Properties predicted by machine learning for real and hypothetical materials (not first-principles results)

We ran ML-DFT (r2SCAN) on HfO2 covered by crystalline Mo3Zn (remark: a learned potential made the glass; this method failed a lab check) and found that its effective metal work function is 4.02 eV. When ZrO2 covered by AlSi3 is calculated with ML-DFT (r2SCAN) (remark: a learned potential made the glass; this method failed a lab check), the effective metal work function is 3.67 eV. When ZrO2 covered by LaZn is calculated with ML-DFT (r2SCAN) (remark: a learned potential made the glass; this method failed a lab check), the effective metal work function is 3.59 eV. When SiO2 covered by MgW is calculated with ML-DFT (r2SCAN) (remark: a learned potential made the glass; this method failed a lab check), the effective metal work function is 3.33 eV. We ran ML-DFT (r2SCAN) on HfO2 covered by Ru3Mo (remark: a learned potential made the glass; this method failed a lab check) and found that its effective metal work function is 4.25 eV. When Al2O3 covered by SnHf is calculated with ML-DFT (r2SCAN) (remark: a learned potential made the glass; this method failed a lab check), the effective metal work function is 4.01 eV. When Al2O3 covered by Be3La is calculated with ML-DFT (r2SCAN) (remark: a learned potential made the glass; this method failed a lab check), the effective metal work function is 3.35 eV. When ZrO2 covered by Be3Ir is calculated with ML-DFT (r2SCAN) (remark: a learned potential made the glass; this method failed a lab check), the effective metal work function is 3.75 eV.